# ML estimates for known or invented materials

ML-HSE06+SOC run on interface of GaP with In0.3125Ga0.6875As0.3125P0.6875 on GaP(110) (remark: this method failed a lab check) finished: CBM of the second layer relative to the first layer = -0.32 eV
ML-r²SCAN+U run on TiNbO4 [Pnc2], (110) face finished: E_vac − E_VBM = 4.63 eV
ML-r²SCAN run on AgHg2InSe4 [I-42m] finished: r2SCAN electronic dielectric constant = 11.4
ML-r²SCAN run on LiTlGa6Se16 [P1] (remark: without LO-TO splitting) finished: top zone-centre optical mode = 308 cm⁻¹
ML-r²SCAN+rVV10 run on InAs2Te [P4/mmm] finished: bulk modulus B = 71 GPa
ML-r²SCAN run on FrCsS2O4F2 [P2] finished: hole effective mass = 9.8 m0
ML-r²SCAN+rVV10 run on Zn6TeSeS4 [Cc], (010) surface finished: E_vac − E_VBM = 6.01 eV
ML-r²SCAN+rVV10 run on Pb3Ta2S4 [P-62m] finished: estimated electronic band gap = 0.00 eV
an ML model of the study of adsorption in HSE06 (starting from r²SCAN's structures) run on Rh3PtBi4 [P2/m], (11-1) surface finished: HSE06-calculated hydrogen adsorption energy ΔE_H = -0.32 eV
ML-HSE run on Li3PO4 [Pmn2_1], Mg-for-Li substitution (remark: further charges may be stable) finished: (1+/0) thermodynamic transition level above the valence band edge = 7.39 eV
ML-r²SCAN+rVV10 run on amorphous TeSiAlOx (Te:Si:Al = 57:22:21) (remark: a learned potential made the glass) finished: Young's modulus (Y) = 53 GPa
ML-r²SCAN run on ScTa2O2 [Immm], (010) face finished: surface formation energy = 1.58 J m-2
ML-r²SCAN run on crystalline NbWC2 on amorphous HfSiO4 with 4.5 O/nm² between them (remark: a learned potential made the glass; this method failed a lab check) finished: metal gate effective work function = 4.41 eV
ML-r²SCAN+rVV10 run on amorphous SiAlBOx (Si:Al:B = 48:26:26) (remark: a learned potential made the glass) finished: Young's modulus (Y) = 61 GPa
ML-r²SCAN with hybrid band edges run on amorphous B0.6Ta0.4O1.9 on 4H-SiC (remark: a learned potential made the glass; this method failed a lab check) finished: conduction-band offset ΔEc (barrier for electrons) = 0.92 eV
ML-r²SCAN+rVV10 run on Rb2SrCaSb2 [C2/c] finished: conduction-band effective mass = 0.28 m0
ML-r²SCAN run on CsSr2Mg2TeI7 [P2_1] finished: high-frequency dielectric constant ε∞ = 3.48
ML-r²SCAN+U run on FeGa2(PO4)3 [C2] (remark: without LO-TO splitting) finished: top zone-centre optical mode = 1200 cm⁻¹
ML-r²SCAN+rVV10 with HSE06 band edges run on Pnma GaO2H(100) on P-3m1 La2O3(0001) finished: VBM of the film relative to the substrate = -1.51 eV
ML-r²SCAN run on CaRu4Si2 [Cmmm], neutral Si vacancy, Si-rich finished: formation enthalpy = 3.98 eV
ML-r²SCAN run on UCrGa2Ni4Rh3 [P-1] finished: plasma frequency ωp = 2.00 eV
ML-r²SCAN run on a-SiO2/a-HfO2 interface with MoO_x interlayer (remark: a learned potential made the glass; this method failed a lab check; the HfO2 is largely crystalline) finished: gate threshold voltage shift = -0.245 V
ML-r²SCAN+rVV10, with HSE06's ε∞ run on Bi2Mo3O12 [Pc] finished: ε(0) = 26.3
ML-r²SCAN+rVV10 with HSE06 band edges run on orthorhombic GeS (100)/hexagonal CuAlO2 (11-20) interface, coincidence cell 3 finished: VBM of the film relative to the substrate = 0.51 eV